Machine-learning estimates, not calculations

## RbLaSe₂(101̄4) covered by MgPd(110)
ML-estimated r2SCAN+rVV10 results
remark: this method failed a lab check: work of separation
interfacial work of separation: 0.91 J/m2

## B-terminated aluminium diboride-structured ZrB₂(0001)–Ce(001) interface
ML-estimated r2SCAN+rVV10 results
remark: this method has passed no lab check, and failed one on pairs that react
interfacial work of separation: 5.17 J/m2

## Cr₃C₂(001) covered by MnPd(110)
ML-estimated r2SCAN+rVV10 results
interfacial work of separation: 3.78 J/m2

## Mg(0001) on Re-ended ReB2(0001) (rhenium diboride structure)
ML-estimated r2SCAN+rVV10 results
remark: this method has passed no lab check, and failed one on pairs that react
interfacial work of separation: 2.8 J/m2

## Pnma CoB(001) on R-3m CdCl2(0001)
ML-estimated r2SCAN+rVV10 results
remark: this method failed a lab check: work of separation
interfacial work of separation: 0.39 J/m2

## NbAs(001) covered by SrGa₄(103)
ML-estimated r2SCAN+rVV10 results
interfacial work of separation: 2.76 J/m2

## Al₂Ge₂O₇(100) covered by AlN(101̄0)
ML-estimated r2SCAN+rVV10 results
interfacial work of separation: 2 J/m2

## Ni₃B(010) covered by ZrNi₃(101̄0)
ML-estimated r2SCAN+rVV10 results
interfacial work of separation: 5.24 J/m2

## rock-salt NbN(100) covered by Ni₂In₃(101̄0)
ML-estimated r2SCAN+rVV10 results
interfacial work of separation: 1.69 J/m2

## I4/mcm W2B(211) on I4/mmm MoSi2(101)
ML-estimated r2SCAN+rVV10 results
interfacial work of separation: 4.48 J/m2

## LiF(100) covered by Hf₃Ge₂(100)
ML-estimated r2SCAN+rVV10 results
remark: this method failed a lab check: work of separation
interfacial work of separation: 0.77 J/m2

## MgO₂H₂(0001) covered by Bi₂Se₃(0001)
ML-estimated r2SCAN+rVV10 results
interfacial work of separation: 0.24 J/m2

## P6/mmm NbAu2(10-11) on Fm-3m ZrB12(100)
ML-estimated r2SCAN+rVV10 results
interfacial work of separation: 3.07 J/m2

## WTe₂(001) covered by NbTe₄(100)
ML-estimated r2SCAN+rVV10 results
interfacial work of separation: 0.3 J/m2

## YGa₂(101̄1) covered by TaB₂(0001)
ML-estimated r2SCAN+rVV10 results
interfacial work of separation: 3.73 J/m2

## Nb₅Ge₃(110) covered by Pb(100)
ML-estimated r2SCAN+rVV10 results
interfacial work of separation: 2.09 J/m2